Learned estimates of DFT results for materials that may not exist

Compound & Space group & Theory & Result \\
\hline
Ti8ZnSr7O24 & P4mm, No. 99 & ML-r2SCANh & V/N 11.6 Å³/atom \\
Cs8Cd3HgGe4 & Immm & ML-r2SCAN & hole effective mass along [001] 2.63 m₀ \\
Ca2Zn4Si3Al & P-4m2 & ML-r2SCAN & Fermi velocity v_F (rms) 8.7 ×10⁵ m/s \\
SnRh2Ag4 & Cmmm, No. 65 & ML-r2SCAN & volume-specific absorption cross-section σ_abs/V of a small sphere in H₂O (700–1350 nm) 5.49 μm²/μm³ \\
Co4ZrAs2 & P4_2/mnm, No. 136 & ML-r2SCAN & formation energy per atom including spin-orbit coupling -0.35 eV/atom \\
C14H8P4S6 & P-1, No. 2 & ML-r2SCAN + SOC & conduction-band spin splitting Δ_c 0.0 meV \\
junction between AlxGa1−xSb (x = 0.125) and In0.5Ga0.5As0.375Sb0.625 on InAs(001) & - & ML-HSE06 + SOC & predicted E_g(Al0.125Ga0.875Sb) 0.73 eV \\
SrLaN4 & Pm & ML-r2SCAN+rVV10 & interband ε_2 averaged over 800–2500 nm 9.2 \\